# Neural-network predictions for real and hypothetical materials (not simulated directly)

| crystal | space group | method | estimated band gap [eV] |
|---|---|---|---|
| HgInO4Tl2 | P4/mmm | ML-r²SCAN | 0.00 |